* hexagonal Zr5NGe3 [#193]: ML-r2SCAN ε2^inter(0.75 eV) 31.8
* tetragonal Ca4La2Al6Pt3 intermetallic [#107]: ML-r2SCAN ε2^inter(0.75 eV) 43.7
* monoclinic Ca3Pd7Zn4 intermetallic [#12]: ML-r2SCAN ε2^inter(0.75 eV) 45.4
* monoclinic Y4Ti3Cu intermetallic [#6]: ML-r2SCAN ε2^inter(0.75 eV) 42.9
* tetragonal Sr3Cu6Ge2P3Pb [#107]: ML-r2SCAN+rVV10 ε2^inter(0.75 eV) 15.9
* Sc2Ga2IrAu6 [P4/mmm]: ML-r2SCAN ε2^inter(0.75 eV) 47.5
* tetragonal Pt3Ru2Al8Y3Ca4 [#115]: ML-r2SCAN ε2^inter(0.75 eV) 42.1
* monoclinic niobium nickel selenide (Nb2NiSe6) [#12]: ML-r2SCAN+rVV10 ε2^inter(0.75 eV) 8.0